3C-SiC (110)–ScAs interface by ML-r2SCAN with HSE06 band edges (remark: this method failed a lab check) → n-type Schottky barrier height 0.62 eV